Surrogate-model predictions for materials that may not exist

Calculations on orthorhombic Be2In4TeSe11 in Pnma, #62 with ML-r²SCAN+rVV10 yield a universal anisotropy factor A_U of 0.55.
With ML-DFT (r2SCAN), we obtain for YCa2Os6 in P6/mmm a universal anisotropy factor A_U of 0.82.
Calculations on hexagonal Sc3CuGa3Ge2 in P-62m, #189 with ML-DFT (r2SCAN) yield a universal anisotropy factor A_U of 0.50.
Calculations on tetragonal BaPd2Al4Si in P4/nmm, #129 with ML-DFT (r2SCAN) yield a universal anisotropy factor A_U of 0.269.
Calculations on rhombohedral Y2BiTe in R-3m, #166 with ML-r²SCAN+rVV10 yield a universal anisotropy factor A_U of 1.84.
With ML-r²SCAN+U, we obtain for monoclinic GaCr(PO4)2 in C2/m, #12 a universal anisotropy factor A_U of 0.45.
Calculations on monoclinic CsMnGaTe3 in Cm, #8 with ML-r²SCAN+rVV10 yield a universal anisotropy factor A_U of 1.37.
With ML-DFT (r2SCAN), we obtain for TiSnCr2Se6 in R3 a universal anisotropy factor A_U of 0.158.
With ML-r²SCAN+U, we obtain for rhombohedral Cr2Ru2O11 in R-3m, #166 a universal anisotropy factor A_U of 2.17.
Calculations on Ga5Ge2Bi in Cm with ML-DFT (r2SCAN) yield a universal anisotropy factor A_U of 1.82.
Calculations on Ca2NiRh3Si4 in P-4m2 with ML-DFT (r2SCAN) yield a universal anisotropy factor A_U of 1.34.
Calculations on tetragonal Ca7Pd4Sn13 in P4/m, #83 with ML-DFT (r2SCAN) yield a universal anisotropy factor A_U of 0.232.
Calculations on triclinic In3ScO6 in P-1, #2 with ML-DFT (r2SCAN) yield a universal anisotropy factor A_U of 0.35.
Calculations on monoclinic Sr2Yb3Zn2 in C2/m, #12 with ML-DFT (r2SCAN) yield a universal anisotropy factor A_U of 0.92.
Calculations on FrH5I2O6F4 in P21/c with ML-DFT (r2SCAN) yield a universal anisotropy factor A_U of 0.68.
With ML-DFT (r2SCAN), we obtain for monoclinic Ti4Fe4Ge7 in Pm, #6 a universal anisotropy factor A_U of 0.221.
With ML-DFT (r2SCAN), we obtain for tetragonal SrCrNiP2 in I-4m2, #119 a universal anisotropy factor A_U of 0.54.
With ML-DFT (r2SCAN), we obtain for tetragonal Mg2CrRh5B2 in I4/mmm, #139 a universal anisotropy factor A_U of 0.163.
Calculations on tetragonal Y2ORu in P4/nmm, #129 with ML-DFT (r2SCAN) yield a universal anisotropy factor A_U of 0.55.
Calculations on Bi2Ge3Te6 in R-3m with ML-r²SCAN+rVV10 yield a universal anisotropy factor A_U of 1.57.
With ML-DFT (r2SCAN), we obtain for trigonal Sc3Mg2Ge4Zn2 in P-3m1, #164 a universal anisotropy factor A_U of 0.263.
With ML-DFT (r2SCAN), we obtain for RbPtH3 in Pnma a universal anisotropy factor A_U of 0.98.
With ML-DFT (r2SCAN), we obtain for Li2PtZn in F-43m a universal anisotropy factor A_U of 2.53.
With ML-DFT (r2SCAN), we obtain for Mn3Co2Ru2Rh3Se16 in I4mm a universal anisotropy factor A_U of 0.124.
Calculations on cubic Ba6SiAs in Pm-3, #200 with ML-DFT (r2SCAN) yield a universal anisotropy factor A_U of 0.46.
Calculations on TiZn8Si2Ag6W3 in Cm with ML-DFT (r2SCAN) yield a universal anisotropy factor A_U of 0.86.
Calculations on rhombohedral Ba3Zr3In2Pd5 in R3m, #160 with ML-DFT (r2SCAN) yield a universal anisotropy factor A_U of 0.67.
Calculations on SnTaNbO6 in Cm with ML-r²SCAN+rVV10 yield a universal anisotropy factor A_U of 1.15.
Calculations on tetragonal La2MgPt4Si3 in P-4m2, #115 with ML-DFT (r2SCAN) yield a universal anisotropy factor A_U of 1.47.
With ML-DFT (r2SCAN), we obtain for Y5Rh6Bi in Immm a universal anisotropy factor A_U of 0.46.
With ML-r²SCAN+rVV10, we obtain for triclinic C3H10N10Se in P-1, #2 a universal anisotropy factor A_U of 3.7.
With ML-DFT (r2SCAN), we obtain for cubic MgSbB in P213, #198 a universal anisotropy factor A_U of 0.37.